| formula | space group | theory | remark | result |
|---|---|---|---|---|
| Ba₀.₅Sr₀.₅Zr₀.₅Hf₀.₅O₃/BaHfₓTi₁₋ₓO₃ (x = 0.25) heterostructure on SrZr₀.₂₅Hf₀.₇₅O₃(001) | - | an ML model of a dielectric-dependent hybrid with spin–orbit coupling | this method failed a lab check | hole barrier from the first layer into the second -0.66 eV |
| Pb (111) on top of orthorhombic perovskite-type NaTaO₃ (010) | - | ML-r2SCAN+rVV10 | this method failed a lab check | work of separation 0.37 J/m² |
| NaCdInCl6 | P-31c | ML-r2SCAN and r2SCAN+rVV10 | - | static dielectric constant 6.08 |
| Pd₅BaTe₂ | I4̄3d, #220 | ML-r2SCAN+rVV10 | - | plasma frequency 2.68 eV |